Neural-network predictions for possibly hypothetical materials (not simulated directly)

## Ga<sub>0.9375</sub>Al<sub>0.0625</sub>N/Zn<sub>0.9375</sub>Mg<sub>0.0625</sub>O heterostructure, strained to Al<sub>0.0625</sub>Ga<sub>0.9375</sub>N (10−10)
ML-HSE06 with spin–orbit coupling results
remark: this method failed a lab check
electron barrier from Al<sub>0.0625</sub>Ga<sub>0.9375</sub>N into Mg<sub>0.0625</sub>Zn<sub>0.9375</sub>O: -0.35 eV

## Ga<sub>0.875</sub>Al<sub>0.125</sub>Sb/InSb heterostructure, strained to CdS<sub>0.1875</sub>Te<sub>0.8125</sub> (110)
ML-HSE06 with spin–orbit coupling results
remark: this method failed a lab check
electron barrier from Al<sub>0.125</sub>Ga<sub>0.875</sub>Sb into InSb: 0.06 eV

## Zn0.8125Cd0.1875S0.4375Se0.5625/Al0.8125Ga0.1875As on Al0.5625Ga0.4375As(001)
ML-HSE06 with spin–orbit coupling results
remark: this method failed a lab check
electron barrier from Zn<sub>0.8125</sub>Cd<sub>0.1875</sub>S<sub>0.4375</sub>Se<sub>0.5625</sub> into Al<sub>0.8125</sub>Ga<sub>0.1875</sub>As: 0.39 eV

## CdTe/Al<sub>0.125</sub>In<sub>0.875</sub>Sb heterostructure, strained to InSb (110)
ML-HSE06 with spin–orbit coupling results
remark: this method failed a lab check
electron barrier from CdTe into In<sub>0.875</sub>Al<sub>0.125</sub>Sb: -0.38 eV